Calculated results with some random noise added

Formula & Symmetry & System & Method & Remark & Result \\
\hline
rhombohedral lanthanum aluminum oxide & - & interstitial titanium (Ti$_{\mathrm{i}}$) diffusion, q=+4 & approximate HSE06 & In r2SCAN a form with the displaced host atom further from the guest, or the host further rearranged, lies up to 0.3 eV below the lowest compact form & three-dimensional migration energy 2.74 eV \\
diamond-cubic germanium & - & interstitial magnesium (Mg$_{\mathrm{i}}$) diffusion, q=+2 & approximate r²SCAN & - & three-dimensional migration energy 0.24 eV \\
zincblende zinc(II) selenide & - & interstitial nickel (Ni$_{\mathrm{i}}$) diffusion, q=+1, unpaired electrons: 1 & approximate r²SCAN & The search reached its limit of time before it had tried every likely hop, so a lower path is likelier than usual & three-dimensional migration energy 0.05 eV \\
hexagonal lanthanum(III) oxide & - & magnesium–vacancy pair moving on the lanthanum sublattice, q=-4 & approximate r²SCAN & The guest and the vacancy have formal charges of one sign, so they may repel, and be kept together only by the definition & (0 0 1) in-plane migration barrier 0.71 eV \\
rutile germanium oxide & - & interstitial zirconium (Zr$_{\mathrm{i}}$) diffusion, q=+4 & approximate HSE06 & In r2SCAN a form with the displaced host atom further from the guest, or the host further rearranged, lies up to 0.6 eV below the lowest compact form & three-dimensional migration energy 2.52 eV \\
zincblende zinc telluride & - & interstitial vanadium diffusion, q=+2, unpaired electrons: 3 & approximate r²SCAN & The search reached its limit of time before it had tried every likely hop, so a lower path is likelier than usual & three-dimensional migration energy 1.25 eV \\
orthorhombic disilicon dinitride oxide & - & interstitial phosphorus (P$_{\mathrm{i}}$) diffusion, q=-1 & approximate HSE06 & - & migration barrier E$_m$ in the [0 0 1] direction 1.18 eV \\
SiC & F-43m & Pd migration by the interstitial mechanism, 3C, charge +1, unpaired electrons: 1 & approximate r²SCAN & - & three-dimensional migration energy 1.53 eV \\
rhombohedral lithium tantalate & - & interstitial tin (Sn$_{\mathrm{i}}$) diffusion, q=+4 & approximate HSE06 & In r2SCAN the search met a form with two or more host atoms on other elements' sites, 2.0 eV under the path's top & three-dimensional migration energy 3.93 eV \\
ZrSiO4 & I41/amd & Be migration by the interstitial mechanism, zircon-type, charge +2 & approximate r²SCAN & - & migration barrier E$_m$ in the [0 0 1] direction 0.46 eV \\
SnO & P4/nmm & Zr migration by the interstitial mechanism, tetragonal, charge +2 & approximate r²SCAN & In r2SCAN a form with the displaced host atom further from the guest, or the host further rearranged, lies up to 0.6 eV below the lowest compact form; The lowest form's or the saddle's largest moves, in the smaller cell and then in HSE06, add up to over 0.8 Å, so HSE06's value is less sure & (0 0 1) in-plane migration barrier 1.22 eV \\
Al2O3 & C2/m & Ge migration by the interstitial mechanism, θ-phase, charge 0 & approximate r²SCAN & - & migration barrier E$_m$ in the [0 1 0] direction 0.35 eV \\
zincblende boron arsenide & - & interstitial molybdenum (Mo$_{\mathrm{i}}$) diffusion, q=+1, unpaired electrons: 1 & approximate r²SCAN & If the spin changes on the way, to 3 unpaired electrons, the barrier in r2SCAN could be as low as 3.10 eV; If the spin changes on the way, to 3 unpaired electrons, the barrier in HSE06 could be as low as 3.05 eV & three-dimensional migration energy 3.3 eV \\
rocksalt zirconium mononitride & - & rhenium–vacancy pair moving on the zirconium sublattice & approximate r²SCAN & The lowest form has the vacancy as far from the guest as the definition allows, so they may repel, and be kept together only by the definition & three-dimensional migration energy 3.23 eV \\
CaF2 & Fm-3m & Au migration by the interstitial mechanism, fluorite-type, charge -1 & approximate HSE06 & In r2SCAN a form with the displaced host atom further from the guest, or the host further rearranged, lies up to 0.6 eV below the lowest compact form; The lowest form's or the saddle's largest moves, in the smaller cell and then in HSE06, add up to over 0.8 Å, so HSE06's value is less sure & (1 1 1) in-plane migration barrier 0.21 eV \\
GaSb & F-43m & Mn migration by the interstitial mechanism, zinc-blende, charge +2, unpaired electrons: 5 & approximate r²SCAN & - & three-dimensional migration energy 0.33 eV \\
zincblende boron nitride & - & gallium–vacancy pair moving on the boron sublattice, q=-3 & approximate r²SCAN & - & three-dimensional migration energy 3.72 eV \\
diamond-cubic silicon & - & interstitial arsenic (As$_{\mathrm{i}}$) diffusion, q=-1 & approximate r²SCAN & - & three-dimensional migration energy 0.76 eV \\
orthorhombic yttrium trifluoride & - & interstitial ruthenium (Ru$_{\mathrm{i}}$) diffusion, q=+1, unpaired electrons: 1 & approximate r²SCAN & - & migration barrier E$_m$ in the [0 1 0] direction 1.65 eV \\
ZrO2 & P21/c & N migration by the vacancy mechanism, monoclinic, on O's site, paired with a vacancy of O, charge +1 & approximate r²SCAN & - & (1 0 0) in-plane migration barrier 1.91 eV \\
β-gallia & - & interstitial chlorine (Cl$_{\mathrm{i}}$) diffusion, q=+1 & approximate r²SCAN & - & migration barrier E$_m$ in the [0 1 0] direction 0.02 eV \\
hcp titanium & - & interstitial fluorine (F$_{\mathrm{i}}$) diffusion & approximate r²SCAN & - & three-dimensional migration energy 1.66 eV \\
SrTiO3 & I4/mcm & N migration by the vacancy mechanism, tetragonal, on O's site, paired with a vacancy of O, charge +1 & approximate r²SCAN & The test that the top is a first-order saddle didn't settle & three-dimensional migration energy 1.68 eV \\
β-silicon nitride & - & interstitial carbon (C$_{\mathrm{i}}$) diffusion, q=-2 & approximate r²SCAN & - & migration barrier E$_m$ in the [0 0 1] direction 1.92 eV \\
polar orthorhombic hafnium dioxide & - & aluminum–vacancy pair moving on the hafnium sublattice, q=-5 & approximate HSE06 & The guest and the vacancy have formal charges of one sign, so they may repel, and be kept together only by the definition & migration barrier E$_m$ in the [0 0 1] direction 1.64 eV \\
rutile titania & - & interstitial potassium (K$_{\mathrm{i}}$) diffusion, q=+1 & approximate r²SCAN & - & migration barrier E$_m$ in the [0 0 1] direction 1.75 eV \\
GaP & F-43m & Au migration by the interstitial mechanism, zinc-blende, charge +1 & approximate r²SCAN & - & three-dimensional migration energy 0.1 eV \\
InGaZnO4 & P2/m & Si migration by the interstitial mechanism, ordered crystalline, charge +4 & approximate r²SCAN & In r2SCAN a form with the displaced host atom further from the guest, or the host further rearranged, lies up to 0.4 eV below the lowest compact form & migration barrier E$_m$ in the [0 1 0] direction 2.35 eV \\
zincblende zinc(II) sulfide & - & interstitial manganese (Mn$_{\mathrm{i}}$) diffusion, q=+2, unpaired electrons: 5 & approximate HSE06 & - & three-dimensional migration energy 0.68 eV \\
Cu & Fm-3m & He migration by the interstitial mechanism, fcc & approximate r²SCAN & - & three-dimensional migration energy 0.36 eV \\
rhombohedral yttrium oxyfluoride & - & interstitial vanadium diffusion, q=+2, unpaired electrons: 3 & approximate r²SCAN & r2SCAN's barrier changed by +0.32 eV from the smaller supercell to the larger, so it may not be converged in the cell's size; In r2SCAN the search met a form with two or more host atoms on other elements' sites, 3.3 eV under the path's top & three-dimensional migration energy 3.73 eV \\
WS2 & P63/mmc & Ge migration by the interstitial mechanism, bulk 2H, charge +2 & approximate HSE06 & r2SCAN's barrier changed by -0.18 eV from the smaller supercell to the larger, so it may not be converged in the cell's size & (0 0 1) in-plane migration barrier 1.53 eV \\